Surrogate-model predictions

When R-3m B13C2(0001) on Fm-3m Pt(111) is calculated with surrogate r2SCAN+rVV10, the work per unit area to separate the interface into two free surfaces is 5.02 J m⁻².
We ran surrogate r2SCAN+rVV10 on zircon-structured ScPO$_{4}$(100) with a Pt(111) overlayer (remark: this method failed a lab check: a work of adhesion's change between two substrates) and found that its reversible work per unit area to separate the interface into two free surfaces is 0.71 J m⁻².
We ran surrogate r2SCAN+rVV10 on cubic LaRu$_{2}$(111)/α-B$_{6}$O(0001) (remark: this method failed a lab check: work of separation) and found that its work per unit area to separate the interface into two free surfaces is 4.02 J m⁻².
When cubic Co$_{2}$MnSi(110)/cubic KCl(110) is calculated with surrogate r2SCAN+rVV10 (remark: this method failed a lab check: work of separation), the work per unit area to separate the interface into two free surfaces is 0.45 J m⁻².
We ran surrogate r2SCAN+rVV10 on TaN-terminated TaN(10−11) (tungsten carbide type) with a Ba(110) overlayer (remark: this method has passed no lab check, and failed one on pairs that react) and found that its reversible work per unit area to separate the interface into two free surfaces is 2.14 J m⁻².
When hexagonal Be(10-11)/trigonal MgI$_{2}$(0001) is calculated with surrogate r2SCAN+rVV10 (remark: this method failed a lab check: work of separation), the work per unit area to separate the interface into two free surfaces is 0.21 J m⁻².
We ran surrogate r2SCAN+rVV10 on bcc Li(110)/cubic Cu$_{3}$Au(100) and found that its work per unit area to separate the interface into two free surfaces is 2.32 J m⁻².
When face-centered cubic Ni(111)/tetragonal La$_{2}$O$_{2}$Te(101) is calculated with surrogate r2SCAN+rVV10 (remark: this method failed a lab check: work of separation), the work per unit area to separate the interface into two free surfaces is 0.92 J m⁻².
When cubic RbAu(110)/hexagonal SrIn$_{2}$P$_{2}$(10-10) is calculated with surrogate r2SCAN+rVV10, the work per unit area to separate the interface into two free surfaces is 0.51 J m⁻².
When CsCl-type NdZn(100)/cubic HfW$_{2}$(110) is calculated with surrogate r2SCAN+rVV10, the work per unit area to separate the interface into two free surfaces is 3.61 J m⁻².
When rhombohedral AgInO$_{2}$(01-12)/tetragonal Ga$_{2}$AsP(100) [zincblende (110)] is calculated with surrogate r2SCAN+rVV10, the work per unit area to separate the interface into two free surfaces is 0.89 J m⁻².
When orthorhombic Nb$_{3}$B$_{4}$(001)/B2 PrMg(110) is calculated with surrogate r2SCAN+rVV10, the work per unit area to separate the interface into two free surfaces is 3.02 J m⁻².
When rhombohedral Ag$_{3}$AsSe$_{3}$(11-20)/rhombohedral RbErO$_{2}$(10-14) is calculated with surrogate r2SCAN+rVV10, the work per unit area to separate the interface into two free surfaces is 0.75 J m⁻².
When cuprite Cu$_{2}$O(111)/orthorhombic InVO$_{4}$(010) is calculated with surrogate r2SCAN+rVV10, the work per unit area to separate the interface into two free surfaces is 1.16 J m⁻².
When β-Mo$_{2}$N(001)/cubic Sc$_{3}$InN(110) is calculated with surrogate r2SCAN+rVV10, the work per unit area to separate the interface into two free surfaces is 2.57 J m⁻².
When α-Ta(110)/orthorhombic Ir$_{3}$Si$_{4}$(100) is calculated with surrogate r2SCAN+rVV10, the work per unit area to separate the interface into two free surfaces is 4.31 J m⁻².